formula  space group  method  result
Ba2RuO5  P4/mmm  ML-r²SCAN  plasma energy in r2SCAN 1.1 eV
Zr2GaS2  R-3m  ML-r2SCAN+rVV10  plasma frequency 3.7 eV
In6RhN4  I4/mmm  ML-r²SCAN  plasma energy in r2SCAN 3.3 eV
HfC  Fm-3m  ML-r2SCAN, from the Fermi surface  mean plasma frequency 3.7 eV
NiRhCuSn intermetallic  F-43m  ML-r²SCAN  plasma frequency 5.8 eV
BaGeRh4  F-43m  ML-r²SCAN  plasma frequency 4.0 eV
MoIrPd3Pt4 intermetallic  P-3m1  ML-r²SCAN  plasma frequency 5.2 eV
Pt6Cu2Be intermetallic  P-31m  ML-r²SCAN  plasma frequency 5.7 eV
Ge6Pt10Se2Te3V  P4/mmm  ML-r2SCAN+rVV10  plasma frequency 3.0 eV
ZrTaCo2  C2/c  ML-r²SCAN  plasma frequency 2.5 eV
NdAgAs2  P4/nmm  ML-r²SCAN  plasma frequency 4.9 eV
Mg6AuSn intermetallic  P4/mmm  ML-r²SCAN  plasma frequency 6.3 eV
hafnium zinc silicide (Hf2ZnSi4)  Cmcm  ML-r²SCAN  plasma frequency 3.2 eV
OsP3Si3Zn2  Pm  ML-r2SCAN+rVV10  plasma frequency 2.8 eV
tantalum iron silicide (TaFeSi2)  Pbam  ML-r²SCAN  plasma frequency 2.0 eV
NNb5O11Ra2V3  Amm2  ML-r2SCAN, from the Fermi surface  mean plasma frequency 1.9 eV
YTa2Ga2 intermetallic  I4/mmm  ML-r²SCAN  plasma frequency 4.4 eV
TiNiPdPt intermetallic  I-4m2  ML-r²SCAN  plasma frequency 4.1 eV
Fe4Mo2NbSi  Cc  ML-r²SCAN  plasma frequency 1.9 eV
scandium iron antimonide (ScFe2Sb3)  P6_3/mmc  ML-r²SCAN  plasma frequency 2.4 eV
calcium platinum antimonide (Ca3Pt8Sb)  R3m  ML-r²SCAN  plasma frequency 3.2 eV
Cu8Ge3Ir5Sb  I4mm  ML-r²SCAN  plasma frequency 3.9 eV
RhBa intermetallic  Pm-3m  ML-r²SCAN  plasma frequency 4.8 eV
La2MgHg4Al3 intermetallic  P-4m2  ML-r²SCAN  plasma frequency 4.3 eV